monoclinic TiOBrH(100) surface (P2_1/m) by ML-r2SCAN+rVV10 → ionization energy 5.88 eV
orthorhombic Sc10In7B21Mo14C2(112) surface (Cmcm) by ML-r2SCAN meta-GGA → surface energy 2.07 J/m²
amorphous Ge40Fe26Te16S18 by ML-r2SCAN+rVV10 (remark: a learned potential made the glass) → Young's modulus 52.3 GPa
Y4Cu3SbTe9 (P21/m) by ML-r2SCAN meta-GGA → electronic permittivity 12.7